Estimates, from a fitted model

Using BaMgTi2O6? Its ML-estimated ΔH_f is -3.32 eV/at..